Machine-learning estimates for known or invented materials

Task: estimate the ML-r²SCAN+rVV10 result for the interface between tin (100) and orthorhombic perovskite-type strontium stannate (001) (remark: this method failed a lab check).
Answer: interface separation energy 1.05 J m⁻²

Q: What does ML-r²SCAN+rVV10 give for the interface between CuZn (110) and Al-terminated 312 MAX-type titanium aluminum carbide 312 (0001) (remark: this method failed a lab check)?
A: The interface separation energy is 2.76 J m⁻².

Task: estimate the ML-r²SCAN+rVV10 result for the interface between lanthanum (001) and rock salt-type zirconium nitride (110) (remark: this method failed a lab check).
Answer: interface separation energy 3.01 J m⁻²

Q: What does ML-r²SCAN+rVV10 give for the interface between iridium (001) and wolframite-type indium tantalate (−111) (remark: this method failed a lab check)?
A: The interface separation energy is 1.71 J m⁻².

Q: What does ML-r²SCAN+rVV10 give for the interface between CuZn (110) and rock salt-type sodium chloride (110) (remark: this method failed a lab check)?
A: The interface separation energy is 0.42 J m⁻².

Q: What does ML-r²SCAN+rVV10 give for the interface between lithium (110) and orthorhombic perovskite-type yttrium orthoaluminate (100) (remark: this method failed a lab check)?
A: The interface separation energy is 1.34 J m⁻².

Task: estimate the ML-r²SCAN+rVV10 result for the interface between palladium (111) and Ta-terminated tantalum nitride (0001) (ε-TaN type) (remark: this method failed a lab check).
Answer: interface separation energy 5.85 J m⁻²

Q: What does ML-r²SCAN+rVV10 give for Ir(111) on MoSi-ended Mo5Si3(110) (W5Si3 structure) (remark: this method failed a lab check)?
A: The interface separation energy is 5.16 J m⁻².